Properties predicted by machine learning for materials that may not exist (not first-principles results):

Calculations on W3Ti on amorphous Al2O3 with ML-r2SCAN meta-GGA (remark: a learned potential made the glass) yield an unrelaxed W<sub>sep</sub> of 2.98 J/m2.

Calculations on the a-Ta<sub>0.9</sub>Sc<sub>0.1</sub>O<sub>2.4</sub>/4H-SiC interface with ML-r²SCAN with hybrid band edges (remark: a learned potential made the glass; this method failed a lab check) yield a conduction band offset (CBO, Ta<sub>0.9</sub>Sc<sub>0.1</sub>O<sub>2.4</sub> minus 4H-SiC) of 0.37 eV.

Calculations on AgMg2GaSe4 (I-42m) with ML-r2SCAN meta-GGA yield an isotopically pure average lattice thermal conductivity at 300 K (r2SCAN, BTE) of 2.59 W m-1 K-1.

With ML-r²SCAN+rVV10, we obtain for C14H6Ta4O7 (P21) an electron band mass of 4.9 m0.

Calculations on KNi<sub>2</sub>Ag<sub>2</sub>S<sub>3</sub> (Cmmm) with ML-r2SCAN meta-GGA yield an intrinsic resistivity at 300 K of 67 uOhm cm.

Calculations on the (211) surface of Gd2Si2O7 (P21/c) with ML-r2SCAN meta-GGA yield a VBM depth below vacuum of 6.76 eV.

With ML-r2SCAN meta-GGA, we obtain for Hf4ScCu2Tc2Rh2 (Fm-3m) an E<sub>f</sub> of -0.54 eV/atom.

With ML-r²SCAN and r²SCAN+rVV10, we obtain for AlGa<sub>3</sub>P<sub>4</sub> (C2/c) a static dielectric constant κ of 10.9.

Calculations on Si<sub>2</sub>Te<sub>3</sub> (C2) (temperature: 300) with ML-r²SCAN+D4 yield an isotopically pure average lattice thermal conductivity at 300 K (r2SCAN, BTE) of 0.88 W m-1 K-1.

With ML-r2SCAN meta-GGA, we obtain for the Zr–C exchange defect in ZrO(C<sub>2</sub>O<sub>4</sub>) (P-1) (charge: 0) a close anti-site pair energy of 3.98 eV.

Calculations on the (11-20) surface of Mg<sub>2</sub>SnI<sub>6</sub> (R3m) (from the bulk band edges) with ML-r²SCAN+rVV10 yield a VBM depth below vacuum of 5.94 eV.

Calculations on Li<sub>2</sub>Pb(TeO<sub>4</sub>)<sub>2</sub> (R-3m) with ML-r2SCAN meta-GGA yield an electron band mass of 0.72 m0.

With ML-r2SCAN meta-GGA, we obtain for Na<sub>2</sub>TaNbO<sub>4</sub> (P-6m2) a B<sub>0</sub> of 168 GPa.

With ML-r²SCAN+rVV10, we obtain for BaAgN (P-6m2) a predicted band-gap energy of 0.00 eV.

Calculations on the interface of In<sub>x</sub>Ga<sub>1−x</sub>As (x = 0.25) with In<sub>x</sub>Ga<sub>1−x</sub>As (x = 0.875), (001) orientation, at the in-plane lattice constant of InP with ML-HSE06 + SOC (remark: this method failed a lab check) yield a ΔE<sub>c</sub> (In<sub>0.875</sub>Ga<sub>0.125</sub>As relative to In<sub>0.25</sub>Ga<sub>0.75</sub>As) of -0.22 eV.

With ML-r2SCAN meta-GGA, we obtain for RaCdF<sub>4</sub> (Cmc2<sub>1</sub>) an electron band mass of 0.50 m0.

Calculations on Cu3Sb (P-3) with ML-r2SCAN meta-GGA yield a predicted band-gap energy of 0.00 eV.

Calculations on the (0001) surface of BaAgAs (P6<sub>3</sub>/mmc) (from the bulk band edges) with ML-r²SCAN+rVV10 yield a VBM depth below vacuum of 1.72 eV.

Calculations on GeTaN<sub>3</sub> (R-3) with ML-r²SCANh yield a static dielectric constant κ of 40.7.

Calculations on Li<sub>9</sub>Al<sub>24</sub>Ga<sub>7</sub>FeN<sub>35</sub> (P1) with ML-r2SCAN meta-GGA yield a hole effective mass of 6.7 m0.

Calculations on the (311) surface of BeIr2Se4 (Fd-3m) with ML-r2SCAN meta-GGA yield a surface energy σ of 0.96 J/m2.

With an ML model of the study of adsorption in HSE06+D4 (starting from r²SCAN's structures), we obtain for the (001) surface of AsO(PO4) (P4/n) an E<sub>ads</sub> of HCOO (HSE06+D4) of 0.37 eV.

With ML-r²SCAN+rVV10, we obtain for MgTiMoO<sub>6</sub> (P3) an E<sub>f</sub> of -2.75 eV/atom.

Calculations on BaSr<sub>2</sub>WN<sub>4</sub> (Pbca) with ML-r2SCAN meta-GGA yield a modulus of rigidity of 29.5 GPa.